Estimated by a model fitted to DFT

Q: What does estimated r2SCAN+rVV10 give for a tetragonal tantalum dioxide (100)/L12 CuAu3(100) stack?
A: The work of separation is 1.13 J/m².

Task: estimate the estimated r2SCAN+rVV10 result for Cmcm ScSi(010) on P6/mmm LaCu2(10-11).
Answer: work of separation 2.1 J/m²

Q: What does estimated r2SCAN+rVV10 give for a hexagonal NbAu2(11-20)/tetragonal bismuth oxychloride (001) stack (remark: this method failed a lab check: work of separation)?
A: The work of separation is 0.67 J/m².

Q: What does estimated r2SCAN+rVV10 give for a cubic ZrRu(110)/perovskite gadolinium orthogallate (100) stack (remark: this method failed a lab check: work of separation)?
A: The work of separation is 2.36 J/m².

Q: What does estimated r2SCAN+rVV10 give for an antifluorite diiridium phosphide (110)/orthorhombic Ir2Si(100) stack?
A: The work of separation is 3.91 J/m².

Task: estimate the estimated r2SCAN+rVV10 result for a fcc lead(111)/orthorhombic RuGa2(001) stack (remark: this method failed a lab check: work of separation).
Answer: work of separation 1.73 J/m²

Q: What does estimated r2SCAN+rVV10 give for a titanium disilicide (111) [Fddd]/face-centered cubic silver(110) stack?
A: The work of separation is 1.92 J/m².

Q: What does estimated r2SCAN+rVV10 give for I4/mmm La2BiO2(101) on Fm-3m Ca(100)?
A: The work of separation is 1.78 J/m².